These calculated values have been blurred a little, so none is exact

- β-Ga2O3, vacancy-mediated In diffusion on the Ga sublattice, charge state -3: approximate DFT (r2SCAN) (remark: The r2SCAN search in the smaller supercell gave a path whose top lies 0.4 eV above this path's highest saddle in that same cell) migration energy (Em) parallel to [0 1 0] 1.7 eV
- garnet Y3Al5O12, diffusion of interstitial Ru, charge state +4, unpaired electrons: 2: approximate DFT (r2SCAN) (remark: In r2SCAN a form with the displaced host atom further from the guest, or the host further rearranged, lies up to 0.2 eV below the lowest compact form) migration barrier for 3D diffusion 1.64 eV
- α-quartz SiO2, vacancy-mediated S diffusion on the O sublattice, charge state +2: approximate DFT (r2SCAN) (remark: r2SCAN's barrier changed by +0.54 eV from the smaller supercell to the larger, so it may not be converged in the cell's size; The r2SCAN search in 72 sites also met a path whose top is at only about 2.7 eV; The lowest form's or the saddle's largest moves, in the smaller cell and then in HSE06, add up to over 0.8 Å, so HSE06's value is less sure) migration barrier for 3D diffusion 3.88 eV
- zircon-type ZrSiO4, diffusion of interstitial Li, charge state +1: approximate hybrid DFT (HSE06) migration energy (Em) parallel to [0 0 1] 0.02 eV